Estimated by a model fitted to DFT

Formula  Method  Remark  Interfacial work of separation [J/m2]
SrNbO3(010) covered by CuS2(110)  ML-r2SCAN+rVV10  -  1.9
BaZrN2(001) covered by Ir3Ge7(110)  ML-r2SCAN+rVV10  this method failed a lab check: work of separation  1.2
FePt(100) covered by SrSn(001)  ML-r2SCAN+rVV10  -  2.3
KAuO2(010) covered by AlWO4(20-1)  ML-r2SCAN+rVV10  -  0.4
P-4m2 AlInAs2(001) [zincblende (100)] on Pnma LaYO3(100)  ML-r2SCAN+rVV10  -  1
BAs(110) covered by Ni2Si(100)  ML-r2SCAN+rVV10  this method failed a lab check: work of separation  2.2
AgScO2(11-20) covered by hexagonal NbN(10-12)  ML-r2SCAN+rVV10  this method failed a lab check: work of separation  2.8
Li2O(111) covered by Ti3O(0001)  ML-r2SCAN+rVV10  this method failed a lab check: work of separation  1.1
Fm-3m LiBr(100) on R-3m SrCN2(01-12)  ML-r2SCAN+rVV10  -  0.6
ZnAs(010) covered by Ti2AlN(0001)  ML-r2SCAN+rVV10  this method failed a lab check: work of separation  3.4
Ta5N6(0001) covered by HfW2(111)  ML-r2SCAN+rVV10  -  5.2
ZrIr3(110) covered by Po(100)  ML-r2SCAN+rVV10  -  2.9
HfSe3(001) covered by HfW2(111)  ML-r2SCAN+rVV10  this method failed a lab check: work of separation  3.3
ZnGa2Se4(001) covered by Rh(110)  ML-r2SCAN+rVV10  this method failed a lab check: work of separation  3
K3AuO(110) covered by hexagonal NbN(10-10)  ML-r2SCAN+rVV10  this method failed a lab check: work of separation  0.7
PbTi3O7(001) covered by La2Pd2O5(100)  ML-r2SCAN+rVV10  -  1.6
P4/mmm NbIr(100) on R-3c LaCuO3(10-14)  ML-r2SCAN+rVV10  -  5.6
Pnma MoGe2(100) on Fm-3m CeO2(111)  ML-r2SCAN+rVV10  this method failed a lab check: work of separation  1.2
IrSb3(110) covered by Ru(0001)  ML-r2SCAN+rVV10  this method failed a lab check: work of separation  2.7
Cu(100) covered by ErMg(110)  ML-r2SCAN+rVV10  -  3
MoP2(111) covered by FeNi3(110)  ML-r2SCAN+rVV10  -  3.9
GeS(001) covered by MnS(100)  ML-r2SCAN+rVV10  -  0.5
Cmcm NiB(010) on Fm-3m Pb(100)  ML-r2SCAN+rVV10  -  1.7
Ba3As2O8(0001) covered by LaInO3(110)  ML-r2SCAN+rVV10  -  1
Ru(0001) on MoC(10−11) (tungsten carbide structure)  ML-r2SCAN+rVV10  this method has passed no lab check, and failed one on pairs that react  4.7
LaRu2(100) covered by K(111)  ML-r2SCAN+rVV10  -  1
RbSmO2(10-14) covered by TbZn(110)  ML-r2SCAN+rVV10  this method failed a lab check: work of separation  1.1
Au(111) covered by CaAg(001)  ML-r2SCAN+rVV10  -  2.4
RbHoSe2(10-14) covered by RbLuS2(0001)  ML-r2SCAN+rVV10  -  0.3
K2MgH4(001) covered by ZrN(100)  ML-r2SCAN+rVV10  this method failed a lab check: work of separation  0.6
NiB(010) covered by Co2MnSn(100)  ML-r2SCAN+rVV10  -  4.7
P63/mmc Al5C3N(0001) on R3m GeTe(11-20)  ML-r2SCAN+rVV10  -  0.5